Neither calculated nor measured, every value below is a machine-learned model's estimate of what the named method would find. Some random noise has been added.

This section concerns an extra Co atom between lattice sites at the interface of Si(111) with an overlayer of YCu2 (remark: an idealized interface), whose segregation energy (energy change on moving the dopant from inside the semiconductor to its most stable interface site) in ML-estimated r2SCAN is -2.2 eV.
Modelling the S-on-Ge substitution located at the Ge(111)/CuGa2 boundary (remark: an idealized interface) with ML-estimated r2SCAN, one finds that the segregation energy (best interface site versus semiconductor bulk, negative values favour pile-up) is -1.87 eV.
The value we adopt for the ML-estimated r2SCAN segregation energy per atom (most stable interface position minus a position inside the semiconductor) of an interface between amorphous Zr0.9Al0.1O1.95 and Si(001) containing the Te-on-Si substitution (remark: an idealized interface; a learned potential made the glass) is -0.9 eV.
Checked the ML-estimated r2SCAN bulk-to-interface transfer energy (dopant energy at the best interface site minus that in the semiconductor) for an interstitial Sc atom where Zr2Si (relaxed from COD 2310931) meets Ge(111) (remark: an idealized interface) and got -2.29 eV.
As for the N_i defect at the junction of ScGe and Si(001) (remark: an idealized interface), the interface segregation energy (referenced to the dopant inside the semiconductor, negative if the best interface site attracts it) with ML-estimated r2SCAN comes out at about -2.77 eV.
We report the ML-estimated r2SCAN segregation energy per atom (most stable interface position minus a position inside the semiconductor) for Sb on a host lattice site at the ZrW2/Si(111) interface (remark: an idealized interface) as about -0.53 eV.
ML-estimated r2SCAN dopant segregation energy (best interface site relative to the semiconductor interior, negative if the interface is preferred) for the C_i defect located at the Ge(001)/Zn boundary (remark: an idealized interface): -2.6 eV.
The predicted solute segregation energy (energy with the dopant at its preferred interface site less that with it in the semiconductor) for an interface between V5Si3 and SiGe(110) containing the F_i defect (remark: an idealized interface), using ML-estimated r2SCAN, is about -1.0 eV.
If you need the dopant segregation energy (positive if the dopant prefers the semiconductor interior to every interface site) for one Ti atom in an interstitial position at the junction of Sn and Si(110) (remark: an idealized interface), ML-estimated r2SCAN gives about -1.5 eV.
